These calculated values have been blurred a little, so none is exact.

The CBO (Cu₂GeSe₃ − GaP) that approximate r2SCAN+rVV10 with HSE06 band edges assigns to Cu₂GeSe₃ (010) (Cc) deposited on GaP (110) (F4̄3m) is -0.52 eV.
Approximate r2SCAN+rVV10 with HSE06 band edges puts the φ_Bn for a MoP (0001) (P6̄m2)/MnO₂ (110) (P4₂/mnm) Schottky contact (remark: this method failed a lab check: a barrier's change between two metals on one substrate) at 0.10 eV.
The approximate HSE06 E_bind for neutral defects (positive means attraction) for a Ga_Zn-Vac_Zn pair in monoclinic indium gallium zinc oxide (InGaZnO₄) (P2/m, no. 10, ordered alloy structure) (remark: the host may rearrange around v_Zn(0)) is 2.09 eV.
For a system consisting of substitutional B on Si site 1 of plane 3, with 4 Si nearest neighbors, in sample 16 of an amorphous Ti₀.₅₀Si₀.₅₀ contact to Si, the approximate r2SCAN (Ansatz, unrelaxed) impurity segregation energy from the bulk is about -0.4 eV.
The approximate r2SCAN+rVV10 with HSE06 band edges value of the φ_Bp for P6/mmm CoSn(10-10) on P43212 SiO2(100) (remark: this method failed a lab check: a barrier's change between two metals on one substrate) is 3.13 eV.
For the B_Si defect coordinated to 1 Zr and 4 Si at site 2 in plane 2 of Si/a-Zr₀.₅₀Si₀.₅₀ junction sample 2, the impurity segregation energy from the bulk at the approximate HSE06 with spin–orbit coupling level of theory is -1.25 eV.
For a system consisting of a Σ = 5 (310) boundary in tungsten containing boron in interstitial void 1, the approximate r2SCAN (Ansatz, on a learned potential's structure, mesh ang: 32) energy of segregation per defect is about -4.27 eV.
For ZnSe0.9375Te0.0625/Zn0.25Cd0.75S on ZnSe(001), the VBO (ZnSe₀.₉₃₇₅Te₀.₀₆₂₅ − Zn₀.₂₅Cd₀.₇₅S) expected from approximate HSE06 with spin–orbit coupling is about 0.68 eV.
For reference, the approximate HSE06 E_bind for (Ca_Hf-N_O)⁺² from Ca_Hf⁻² + N_O⁺⁴ (positive means attraction) for Ca on Hf's site next to N on O's site in monoclinic HfO2 (P21/c) is about 2.8 eV.
